Rough figures, taken from calculations and perturbed at random

Crystal & Symmetry & System & Method & Remark & Result \\
\hline
HfZrO4 & Pc & nearest-neighbour pair of Al at a site normally held by Hf and the Mg_Hf substitutional defect, an ordered alloy & approximate HSE06 & - & pair binding energy for a Fermi level at the conduction band's bottom -0.04 eV \\
monoclinic HfO2 & P21/c & La in place of one Hf atom & approximate HSE06 & the host may rearrange around La_Hf(+1); the host may rearrange around La_Hf(+2) & transition level above valence band (+2/+1) 0.46 eV \\
diamond-cubic Ge & - & one O atom in an interstitial position and Si substituting for Ge on neighbouring sites & approximate HSE06 & - & binding energy evaluated at the valence band's top 0.99 eV \\
diamond cubic Si & Fd-3m & Zn_Si substitutional defect directly beside the V_Si defect & approximate HSE06 & - & E_C − ε(-1/-2) 0.43 eV \\